Surrogate-model predictions

TaO$_{2}$(100) (P4$_{2}$/mnm)/TiSb$_{2}$(112) (I4/mcm) junction by ML-predicted r2SCAN+rVV10 => work of separation 1.44 J/m²
YGe(010) (Cmcm)/Cr(110) (Im-3m) junction by ML-predicted r2SCAN+rVV10 => work of separation 3.13 J/m²
Pnma Co2Si(100) on Pm-3m YAg(100) by ML-predicted r2SCAN+rVV10 => work of separation 4.37 J/m²
ScSi(010) (Cmcm)/ZnV$_{2}$O$_{6}$(001) (C2/m) junction by ML-predicted r2SCAN+rVV10 (remark: this method failed a lab check: work of separation) => work of separation 1.77 J/m²
P6422 TaSi2(0001) on Fm-3m Pt(111) by ML-predicted r2SCAN+rVV10 => work of separation 5.43 J/m²
Be(0001) on BaO(001) (rock salt structure) by ML-predicted r2SCAN+rVV10 (remark: this method failed a lab check: a work of adhesion's change between two substrates) => work of separation 0.72 J/m²
Mo$_{3}$Te$_{4}$(10-11) (R-3)/TaON(100) (P2$_{1}$/c) junction by ML-predicted r2SCAN+rVV10 (remark: this method failed a lab check: work of separation) => work of separation 0.71 J/m²
Co(111) (Fm-3m)/WB$_{2}$(0001) (P6$_{3}$/mmc) junction by ML-predicted r2SCAN+rVV10 => work of separation 5.38 J/m²
P-421c Pd4S(100) on P63/mmc PdTe(10-10) by ML-predicted r2SCAN+rVV10 => work of separation 2.17 J/m²
R-3m Bi(01-12) on I4122 CdAs2(110) by ML-predicted r2SCAN+rVV10 (remark: this method failed a lab check: work of separation) => work of separation 0.72 J/m²
Pnma SrNbO3(010) on I4/mmm In(101) by ML-predicted r2SCAN+rVV10 => work of separation 1.16 J/m²
TiC(100) (Fm-3m)/LaPt$_{2}$(100) (Fd-3m) junction by ML-predicted r2SCAN+rVV10 => work of separation 2.31 J/m²
YPt$_{3}$(110) (Pm-3m)/LaMg(110) (Pm-3m) junction by ML-predicted r2SCAN+rVV10 => work of separation 4.68 J/m²
Nb$_{3}$Sn(110) (Pm-3n)/GeTe(110) (Fm-3m) junction by ML-predicted r2SCAN+rVV10 (remark: this method failed a lab check: work of separation) => work of separation 3.36 J/m²
NiGe(011) (Pnma)/Na(100) (Im-3m) junction by ML-predicted r2SCAN+rVV10 => work of separation 1.42 J/m²
Co(10-11) (P6$_{3}$/mmc)/LiNbO$_{2}$(0001) (P6$_{3}$/mmc) junction by ML-predicted r2SCAN+rVV10 (remark: this method failed a lab check: work of separation) => work of separation 1.01 J/m²
CoPt(001) (P4/mmm)/ScTe(10-13) (P6$_{3}$/mmc) junction by ML-predicted r2SCAN+rVV10 => work of separation 3.16 J/m²
Bi(01-12) (R-3m)/Li$_{2}$S(111) (Fm-3m) junction by ML-predicted r2SCAN+rVV10 (remark: this method failed a lab check: work of separation) => work of separation 0.25 J/m²
Sc(0001) on Ta2B(101) (CuAl2 structure) by ML-predicted r2SCAN+rVV10 (remark: this method has passed no lab check, and failed one on pairs that react) => work of separation 3.9 J/m²
Fddd TiSi2(010) on F-43m CuCl(111)A by ML-predicted r2SCAN+rVV10 (remark: this method failed a lab check: work of separation) => work of separation 0.85 J/m²
YNiBi(110) (F-43m)/BaBiO$_{3}$(010) (C2/m) junction by ML-predicted r2SCAN+rVV10 => work of separation 2.89 J/m²
LaPt$_{2}$(111) (Fd-3m)/CoGa(111) (Pm-3m) junction by ML-predicted r2SCAN+rVV10 => work of separation 3.11 J/m²
PaAs(100) (Fm-3m)/AlO$_{2}$H(100) (Pnma) junction by ML-predicted r2SCAN+rVV10 (remark: this method failed a lab check: work of separation) => work of separation 0.6 J/m²
I4/mcm W5Si3(100) on Fm-3m PaN(100) by ML-predicted r2SCAN+rVV10 => work of separation 2.93 J/m²